Machine-learning estimates, not calculations

compound, method, remark, result
P63/mmc AuSn(10-10) on P-6m2 MoP(10-11), surrogate r²SCAN+rVV10, -, work of interfacial separation 2.09 J m-2
NiSi (011)/AlGaN2 (010) [wurtzite (10-10)] junction, surrogate r²SCAN+rVV10, this method failed a lab check: work of separation, work of interfacial separation 3.01 J m-2
Ca (001)/β-NaFeO2-type LiGaO2 (100) interface, surrogate r²SCAN+rVV10, this method failed a lab check: a work of adhesion's change between two substrates, work of separation (WoS) 2.37 J m-2
Os (10-11)/K2Te (111) junction, surrogate r²SCAN+rVV10, this method failed a lab check: work of separation, work of interfacial separation 1.02 J m-2
Ta2Se (001)/Fe (110) junction, surrogate r²SCAN+rVV10, -, work of interfacial separation 1.4 J m-2
Os (0001)/orthorhombic perovskite-type YAlO3 (100) interface, surrogate r²SCAN+rVV10, this method failed a lab check: a work of adhesion's change between two substrates, work of separation (WoS) 1.43 J m-2
Y2C (0001)/Zr3O (0001) junction, surrogate r²SCAN+rVV10, -, work of interfacial separation 2.48 J m-2
Sr2PdO3 (001)/KNdS2 (0001) junction, surrogate r²SCAN+rVV10, -, work of interfacial separation 0.45 J m-2
ZnO (10-10)/CdGeAs2 (100) junction, surrogate r²SCAN+rVV10, -, work of interfacial separation 1.04 J m-2
PtSn2 (110)/Sn (100) junction, surrogate r²SCAN+rVV10, -, work of interfacial separation 1.05 J m-2
LaGa2 (0001)/YGa2 (11-20) junction, surrogate r²SCAN+rVV10, -, work of interfacial separation 2.78 J m-2
I4/mcm Fe2B(211) on Fd-3m Bi2Ru2O7(100), surrogate r²SCAN+rVV10, -, work of interfacial separation 1.58 J m-2
InGaSb2 (001) [zincblende (100)]/RbN3 (001) junction, surrogate r²SCAN+rVV10, -, work of interfacial separation 0.58 J m-2
HfRu (110)/TmOI (001) junction, surrogate r²SCAN+rVV10, this method failed a lab check: work of separation, work of interfacial separation 0.83 J m-2
Fm-3m Ir(100) on Pnma MoO3(100), surrogate r²SCAN+rVV10, this method failed a lab check: work of separation, work of interfacial separation 1.29 J m-2
ZrTe2 (0001)/V3Sb (100) junction, surrogate r²SCAN+rVV10, -, work of interfacial separation 1.54 J m-2
CoSn2 (101)/hexagonal La (0001) junction, surrogate r²SCAN+rVV10, -, work of interfacial separation 2.51 J m-2
PdCoO2 (0001)/AgAlTe2 (110) junction, surrogate r²SCAN+rVV10, this method failed a lab check: work of separation, work of interfacial separation 2.54 J m-2
Sc (0001)/Al2O3 (0001) (corundum type) interface, surrogate r²SCAN+rVV10, this method failed a lab check: a work of adhesion's change between two substrates, work of separation (WoS) 2.36 J m-2
Fm-3m TiN(100) on R-3c LaCuO3(11-20), surrogate r²SCAN+rVV10, -, work of interfacial separation 3.64 J m-2
BaTiF6 (10-10)/ZnSiN2 (010) junction, surrogate r²SCAN+rVV10, -, work of interfacial separation 1.47 J m-2
I41/amd WB(001) on I4/mcm Hf2Si(001), surrogate r²SCAN+rVV10, -, work of interfacial separation 4.73 J m-2
Nb (111)/YbSi2 (11-20) junction, surrogate r²SCAN+rVV10, -, work of interfacial separation 3.46 J m-2
P-62m Pd2Si(0001) on P-3m1 TiTe2(0001), surrogate r²SCAN+rVV10, -, work of interfacial separation 1.28 J m-2
Pm-3m TiTc(110) on Fm-3m TiC(100), surrogate r²SCAN+rVV10, -, work of interfacial separation 3.98 J m-2
Nb2C (011)/CaNb2O6 (100) junction, surrogate r²SCAN+rVV10, this method failed a lab check: work of separation, work of interfacial separation 1.37 J m-2
ZrSi (001)/PdHg (101) junction, surrogate r²SCAN+rVV10, -, work of interfacial separation 2.65 J m-2
I4/mmm La2BiO2(103) on Imma BaAg2(011), surrogate r²SCAN+rVV10, -, work of interfacial separation 0.83 J m-2
KErS2 (0001)/Ca4As2O (101) junction, surrogate r²SCAN+rVV10, -, work of interfacial separation 0.8 J m-2
V2C (111)/V (110) junction, surrogate r²SCAN+rVV10, -, work of interfacial separation 5.18 J m-2
LaCuO3 (10-14)/SnTe (110) junction, surrogate r²SCAN+rVV10, this method failed a lab check: work of separation, work of interfacial separation 1.23 J m-2
B13C2 (01-12)/WS2 (0001) junction, surrogate r²SCAN+rVV10, this method failed a lab check: work of separation, work of interfacial separation 0.6 J m-2